# Estimates from a network trained on simulations

When triclinic Cs5Ca5Cr3Rh2F30 in P-1 is calculated with ML-r²SCAN, the estimated band-gap energy is 1.8 eV. We ran ML-r²SCAN+rVV10 with HSE06 band edges on the hexagonal Mg(0001)/antiperovskite Na3OCl(100) interface (remark: this method failed a lab check) and found that its n-SBH is 0.2 eV. When cubic AgPt2S4 in Fd-3m is calculated with ML-r²SCAN, the heat of formation is -0.4 eV atom⁻¹. We ran ML-r²SCAN+rVV10 on R-3m PtCoO2(0001) on P6/mmm YbSi2(11-21), fit 2 (remark: this method failed a lab check) and found that its W_sep is 5.7 J/m^2.